Learned estimates of DFT results for materials that may not exist

[ML-r2SCAN] CsHg4N3(10-17) surface (space group R-3m): surface energy σ = 0.2 J/m^2
[ML-r2SCAN+U+rVV10] InFe(BiO3)(SeO3) (space group R3), (01-18)-oriented surface: surface energy σ = 0.8 J/m^2
[ML-r2SCAN] ErMn2Zn4Si4(131) surface (space group Fmmm): surface energy σ = 1.2 J/m^2
[ML-r2SCAN] Ga2CuVO4(101) surface (space group Cc): surface energy σ = 0.9 J/m^2
[ML-r2SCAN] Sr4Bi2O9(101) surface (space group P-1): surface energy σ = 0.8 J/m^2
[ML-r2SCAN+rVV10] Rb3Ca2Zn4P3H6(01-11) surface (space group P-3m1): surface energy σ = 0.5 J/m^2
[ML-r2SCAN+U] Ba2MnFe3Co6F25(201) surface (space group P21/m): surface energy σ = 0.6 J/m^2
[ML-r2SCAN] Gd4O5 (space group P-3m1), (01-13) surface: surface energy σ = 1.0 J/m^2
[ML-r2SCAN] Ti2ZnAg(10-12) surface (space group P63/mmc): surface energy σ = 1.6 J/m^2
[ML-r2SCAN+rVV10] MgIn2Sb2Te(131) surface (space group Cmc21): surface energy σ = 0.5 J/m^2
[ML-r2SCAN] TlAgCd2As2S6(100) surface (space group I-42m): surface energy σ = 0.3 J/m^2
[ML-r2SCAN] HfZr3As2(114) surface (space group I4mm): surface energy σ = 1.7 J/m^2
[ML-r2SCAN] Pd5Ga3(130) surface (space group Pbam): surface energy σ = 1.3 J/m^2
[ML-r2SCAN] Y4Ti3O12 (space group P-1), (21-3) surface: surface energy σ = 1.0 J/m^2
[ML-r2SCAN+rVV10] Li7Cu4Ta6O20(211) surface (space group I4/mmm): surface energy σ = 1.1 J/m^2
[ML-r2SCAN] MgMoN2(0001) surface (space group P-6m2): surface energy σ = 2.8 J/m^2
[ML-r2SCAN] Ba2Pt(OH)8(001) surface (space group Pbca): surface energy σ = 0.4 J/m^2
[ML-r2SCAN] Li2Pt4O9 (space group C2/c), (110) surface: surface energy σ = 1.4 J/m^2
[ML-r2SCAN] BaTaCu2As3(110) surface (space group P2221): surface energy σ = 0.6 J/m^2
[ML-r2SCAN] AgCdP2(111) surface (space group P212121): surface energy σ = 0.6 J/m^2
[ML-r2SCAN] Sc5P4Se (space group Immm), (010) surface: surface energy σ = 0.8 J/m^2
[ML-r2SCAN+rVV10] Zn3F2 (space group R-3), (11-20) surface: surface energy σ = 0.5 J/m^2
[ML-r2SCAN] Y17Bi6InO36(101) surface (space group P1): surface energy σ = 1.0 J/m^2
[ML-r2SCAN] stannite-type Cu2HgSnTe4(102) surface: surface energy σ = 0.3 J/m^2
[ML-r2SCAN+U] Mg2Fe2HfTi(PO4)6 (space group R3), (0001) surface: surface energy σ = 0.9 J/m^2
[ML-r2SCAN] MnCo2Pt(11-20) surface (space group P-6m2): surface energy σ = 1.9 J/m^2
[ML-r2SCAN] V3BiO6(210) surface (space group Pnma): surface energy σ = 0.9 J/m^2
[ML-r2SCAN+rVV10] Cs2NaTaTe4 (space group P42/nnm), (210) surface: surface energy σ = 0.2 J/m^2
[ML-r2SCAN] Mn3Te4(110) surface (space group P-43m): surface energy σ = 0.3 J/m^2
[ML-r2SCAN] Tl12SiW2SO25(100) surface (space group C2): surface energy σ = 0.4 J/m^2
[ML-r2SCAN+rVV10] BaHgSe2(001) surface (space group C2/c): surface energy σ = 0.4 J/m^2
[ML-r2SCAN] CaYGa2(010) surface (space group Amm2): surface energy σ = 0.7 J/m^2